Machine-learning estimates, not calculations

crystal; symmetry; case; functional; remark; result
ferroelectric orthorhombic HfO2; -; Ti on the Hf sublattice adjacent to one Fe atom in place of a host Hf atom; ML-HSE06; -; binding energy (positive if they attract) (Fe_Hf(-2) + Ti_Hf(-2) → Fe_Hf–Ti_Hf(-4)) -0.47 eV
cubic InP; F-43m; Be_In-La_In complex; estimated HSE06; -; binding energy (attraction positive) for Be_In(-1) + La_In(0) → Be_In–La_In(-1) 0.2 eV
ZrO2; -; mobile interstitial Ta with charge +2, tetragonal; surrogate r2SCAN; -; energy barrier for diffusion (excluding formation) 2.27 eV
α-quartz SiO2; -; Ca on Si's site next to Te on O's site; estimated HSE06; -; binding energy of the complex formed via Ca_Si(+1) + Te_O(+1) → Ca_Si–Te_O(+2) 5.86 eV
HfZrO4; Pc; Zn substituting for Hf beside Na substituting for Hf, an ordered alloy; ML-predicted HSE06; -; binding energy (positive if they attract) (Fermi level at the conduction band's bottom) -0.84 eV
w-AlN; -; substitutional Na on the Al sublattice next to substitutional Re on the Al sublattice; ML-predicted HSE06; shallow levels aren't counted; transition level for -1/-2 relative to the VBM 4.36 eV
Al2O3; R-3c; interstitial Ni atom with charge +1, corundum; ML-estimated r2SCAN; -; migration energy 1.96 eV
4H-SiC; -; scandium in place of one silicon atom next to an iron interstitial; surrogate HSE06; -; binding energy of the neutral pair 2.65 eV